Surrogate-model predictions

{"formula": "C2/m Y2Si2O7(110) deposited on I-42d CuBS2(101)", "xc": "ML-r2SCAN+rVV10", "work of separation W_sep [J/m²]": 1.02}
{"formula": "Fd-3m TiW(100) [bcc (100)] deposited on Pm-3m Ti3InN(100)", "xc": "ML-r2SCAN+rVV10", "work of separation W_sep [J/m²]": 3.65}
{"formula": "Fd-3m YIr2(111) deposited on Pm-3m LaZn(100)", "xc": "ML-r2SCAN+rVV10", "work of separation W_sep [J/m²]": 3.39}
{"formula": "I4/mmm Mn3Ga(001) deposited on P42/mnm RuO2(100)", "xc": "ML-r2SCAN+rVV10", "work of separation W_sep [J/m²]": 4.18}
{"formula": "Fd-3m Bi2Ru2O7(111) on Pnma SrV2O6(100)", "xc": "ML-r2SCAN+rVV10", "remark": "this method failed a lab check: work of separation", "work of separation W_sep [J/m²]": 0.8}
{"formula": "P6/mmm ThNi2(10-10) deposited on Fd-3m ZrW2(110)", "xc": "ML-r2SCAN+rVV10", "work of separation W_sep [J/m²]": 5.34}
{"formula": "C2/m CuAl(001) deposited on P63mc MoN(10-10)", "xc": "ML-r2SCAN+rVV10", "work of separation W_sep [J/m²]": 2.95}
{"formula": "Cmcm CaAg(010) deposited on P42/mnm SnO2(101)", "xc": "ML-r2SCAN+rVV10", "remark": "this method failed a lab check: work of separation", "work of separation W_sep [J/m²]": 2.93}
{"formula": "Pm-3n Mo3Ga(111) on Cmcm HfTe5(010)", "xc": "ML-r2SCAN+rVV10", "work of separation W_sep [J/m²]": 1.9}
{"formula": "F-43m ZnTe(100) deposited on I-4 ZnGa2Te4(100)", "xc": "ML-r2SCAN+rVV10", "work of separation W_sep [J/m²]": 0.62}
{"formula": "P63/mmc Nb2AlC(0001) on P63/mmc Be(10-11)", "xc": "ML-r2SCAN+rVV10", "work of separation W_sep [J/m²]": 4.57}
{"formula": "Pnma ZrPtGe(100) deposited on P4/mmm FePt(001)", "xc": "ML-r2SCAN+rVV10", "work of separation W_sep [J/m²]": 4.65}
{"formula": "Pm-3m Cu3Au(111) deposited on P63mc BeO(10-10)", "xc": "ML-r2SCAN+rVV10", "remark": "this method failed a lab check: work of separation", "work of separation W_sep [J/m²]": 1.12}
{"formula": "Fm-3m HfC(100) deposited on Cmce Ga(111)", "xc": "ML-r2SCAN+rVV10", "work of separation W_sep [J/m²]": 1.9}
{"formula": "Fm-3m PtIn2(110) deposited on Fm-3m InTe(100)", "xc": "ML-r2SCAN+rVV10", "work of separation W_sep [J/m²]": 0.98}
{"formula": "P63/mmc Co(0001) deposited on Cmcm ScGe(111)", "xc": "ML-r2SCAN+rVV10", "work of separation W_sep [J/m²]": 2.95}
{"formula": "Cu3Au(111)/Ta2C(01−11)", "xc": "ML-r2SCAN+rVV10", "remark": "this method has passed no lab check, and failed one on pairs that react", "work of separation W_sep [J/m²]": 3.13}
{"formula": "P6/mmm ThNi2(10-11) deposited on P6/mmm TaB2(10-11)", "xc": "ML-r2SCAN+rVV10", "work of separation W_sep [J/m²]": 3.21}
{"formula": "P6/mmm HfB2(10-11) on P-3m1 Ag2F(01-11)", "xc": "ML-r2SCAN+rVV10", "work of separation W_sep [J/m²]": 2.38}
{"formula": "La(001)/WO2(100)", "xc": "ML-r2SCAN+rVV10", "remark": "this method has passed no lab check, and failed one on pairs that react", "work of separation W_sep [J/m²]": 2.48}
{"formula": "Pm-3m ScAl3(110) on Ima2 Sr2In2O5(100)", "xc": "ML-r2SCAN+rVV10", "remark": "this method failed a lab check: work of separation", "work of separation W_sep [J/m²]": 3.49}
{"formula": "Im-3m Nb(110) deposited on Pbcn Mo2C(010)", "xc": "ML-r2SCAN+rVV10", "work of separation W_sep [J/m²]": 4.92}
{"formula": "P63/mmc TaS2(0001) on P63/mmc Mg(10-10)", "xc": "ML-r2SCAN+rVV10", "work of separation W_sep [J/m²]": 1.46}
{"formula": "R-3m RbYS2(11-20) deposited on I4/mmm Li2CN2(101)", "xc": "ML-r2SCAN+rVV10", "work of separation W_sep [J/m²]": 0.55}
{"formula": "Cmcm LaRh(010) deposited on Fm-3m Cu(110)", "xc": "ML-r2SCAN+rVV10", "work of separation W_sep [J/m²]": 2.29}
{"formula": "Fd-3m YIr2(111) on P63/mmc Zr3Al3C5(0001)", "xc": "ML-r2SCAN+rVV10", "work of separation W_sep [J/m²]": 3.07}
{"formula": "I4/mmm KAgO(101) deposited on P-31m SrSb2O6(10-11)", "xc": "ML-r2SCAN+rVV10", "work of separation W_sep [J/m²]": 0.89}
{"formula": "P4/nmm Ba2OTe(001) deposited on Fm-3m CdO(100)", "xc": "ML-r2SCAN+rVV10", "work of separation W_sep [J/m²]": 0.62}
{"formula": "I4/mcm CoSn2(110) on Cmcm ScSi(111)", "xc": "ML-r2SCAN+rVV10", "work of separation W_sep [J/m²]": 1.67}
{"formula": "Pnma ZrPtGe(100) on Pm-3m LuPd(100)", "xc": "ML-r2SCAN+rVV10", "work of separation W_sep [J/m²]": 3.61}
{"formula": "I4/mcm CuAl2(110) deposited on P63/mmc GaS(0001)", "xc": "ML-r2SCAN+rVV10", "remark": "this method failed a lab check: work of separation", "work of separation W_sep [J/m²]": 0.39}
{"formula": "Fm-3m K2PdCl6(111) deposited on R-3m CuInO2(01-12)", "xc": "ML-r2SCAN+rVV10", "work of separation W_sep [J/m²]": 0.8}